ML-r²SCAN+rVV10 gives amorphous Hf59Ti31Bi10 oxide (remark: a learned potential made the glass) a Young's modulus of 129 GPa.
ML-r²SCAN+rVV10 gives melt-quenched amorphous Hf₀.₄₂Ca₀.₃La₀.₂₈Ox (remark: a learned potential made the glass) a Young's modulus of 96 GPa.
ML-r²SCAN gives a-Fe–Y–B–P (63 at.% Fe, 13 at.% Y, 3 at.% B and 21 at.% P) (remark: a learned potential made the glass; the modulus is about 15% above a fully relaxed glass's) a Young's modulus of 118 GPa.
ML-r²SCAN+rVV10 gives melt-quenched amorphous Hf₀.₆₁Al₀.₁₇Si₀.₁₅Ti₀.₀₇Ox (remark: a learned potential made the glass) a Young's modulus of 132 GPa.